| formula | symmetry | functional | resistivity ρ at 300 K [micro-ohm cm] |
|---|---|---|---|
| Ta2Nb2PdS8 | Cmcm | ML-r2SCAN | 109 |
| InZr₂S | R3m, no. 160 | ML-r2SCAN | 44.4 |